Estimates from a network trained on simulations for materials that may not exist (not simulated directly).

crystal  symmetry  functional  predicted band gap [eV]
Ni1 S1 Te1  Cm  ML-HSE06  0.00
K2BaSnSe4  I-42m  ML-HSE06  2.92
Ge1 La3 Si5 Y3  I4/mmm  ML-HSE06  0.00
Cu1 La1 S3 Sr1  Cmcm  ML-HSE06  2.34
Zn11Cl2O18  P-3  ML-HSE06  2.94
C11H8O3  P-1  ML-HSE06  3.26
TiAuSn  F-43m  ML-G0W0 with spin-orbit coupling  0.42
Rh1 Se3 Tl3  P2_1/m  ML-HSE06  0.36
H1 Mn1 O6 Zn2  Cm  ML-HSE06  2.42
C15H10KFO5  P2_1  ML-HSE06  4.14
Al14 O33 Sr12  P1  ML-G0W0 with spin-orbit coupling  5.20
Co1 F8 Sb2  C2/m  ML-HSE06  4.77
Ag3 Hf1 Rb1 Se4  P-43m  ML-HSE06  2.18
Bi2 Se6 Tl3 Y1  C2/m  ML-HSE06  1.08
Ca8 Ge8 Ir7 Sc1 Si16  P4mm  ML-HSE06  0.00
RbBa3TaO6  R-3c  ML-DD-r²SCANH with spin-orbit coupling  5.98